Surrogate-model predictions

Crystal, Theory, Remark, Interfacial work of separation [J m-2]
BaO-terminated BaTiO3(001) with a K(110) overlayer, ML-r2SCAN+rVV10, this method failed a lab check: a work of adhesion's change between two substrates, 0.2